Estimates, from a fitted model

Each compound, then its ML-estimated band gap [eV]
K4La3GdS8 3.62
C6Tl2BrCl3 3.21
Ag2GeTe4Zn 0.80
NiAl1.52Ga0.48O4 3.68
O7P2Ru2 1.94
AgCoS2 0.99
Ga2GeS6Si 2.83
CeCl6Li2 3.02
LaTaP2O 0.56
BaClH5O3 6.42
Fe1.995Sn0.005O3 2.17
NaO8ScW2 4.15
Na2.9Fe0.1BN2 2.35
As0.5P1.5S3 2.63
BiClGa2 1.00
Br3CLiN2Sr2 4.59